Machine-learning estimates, not calculations

When CoCr2O4 (100) [Fd-3m] grown on KMgF3 (100) [Pm-3m] is calculated with ML-predicted r²SCAN+rVV10, the interface separation energy is 1.1 J m-2.

When BaPdS2 (110) [Cmcm] grown on ScPO4 (100) [I4_1/amd] is calculated with ML-predicted r²SCAN+rVV10, the interface separation energy is 0.5 J m-2.

We ran ML-predicted r²SCAN+rVV10 on NaCl (110) [Fm-3m] grown on ZnPtF6 (01-12) [R-3] and found that its interface separation energy is 0.6 J m-2.

When NbRh3 (110) [Pm-3m] grown on MgSe2 (110) [Pa-3] is calculated with ML-predicted r²SCAN+rVV10 (remark: this method failed a lab check: work of separation), the interface separation energy is 3.2 J m-2.

We ran ML-predicted r²SCAN+rVV10 on LiPb (10-11) [R-3m] grown on LuS (100) [Fm-3m] and found that its interface separation energy is 1 J m-2.

When Ti2AlC (0001) [P6_3/mmc] grown on Cr5B3 (112) [I4/mcm] is calculated with ML-predicted r²SCAN+rVV10, the interface separation energy is 5.1 J m-2.

When LaZn (111) [Pm-3m] grown on YAg (110) [Pm-3m] is calculated with ML-predicted r²SCAN+rVV10, the interface separation energy is 1.9 J m-2.

We ran ML-predicted r²SCAN+rVV10 on LiNbO3 (11-20) [R3c] grown on CaMg2Bi2 (10-11) [P-3m1] and found that its interface separation energy is 1 J m-2.

When YGe3 (001) [Cmcm] grown on K2PtS2 (011) [Immm] is calculated with ML-predicted r²SCAN+rVV10 (remark: this method failed a lab check: work of separation), the interface separation energy is 0.5 J m-2.

When TaNi2 (001) [I4/mmm] grown on InGaZnO4 (11-20) [R3m] is calculated with ML-predicted r²SCAN+rVV10 (remark: this method failed a lab check: work of separation), the interface separation energy is 2.3 J m-2.

When SnS2 (0001) [P-3m1] grown on Cu2ZnSiS4 (010) [Pmn2_1] is calculated with ML-predicted r²SCAN+rVV10, the interface separation energy is 0.4 J m-2.

We ran ML-predicted r²SCAN+rVV10 on Zn(0001) on Al2O3(11−20) (corundum structure) (remark: this method failed a lab check: a work of adhesion's change between two substrates) and found that its work of interfacial separation per unit area is 0.7 J m-2.

When R-3m KNdTe2(0001) on P4/nmm BiOI(001) is calculated with ML-predicted r²SCAN+rVV10, the interface separation energy is 0.3 J m-2.

We ran ML-predicted r²SCAN+rVV10 on Er (0001) [P6_3/mmc] grown on InSb (111)A [F-43m] (remark: this method failed a lab check: work of separation) and found that its interface separation energy is 2.2 J m-2.

We ran ML-predicted r²SCAN+rVV10 on Fm-3m Rh(100) on Fmmm Cs2P3(001) (remark: this method failed a lab check: work of separation) and found that its interface separation energy is 0.6 J m-2.

We ran ML-predicted r²SCAN+rVV10 on ScRh3 (100) [Pm-3m] grown on Al (111) [Fm-3m] and found that its interface separation energy is 5.5 J m-2.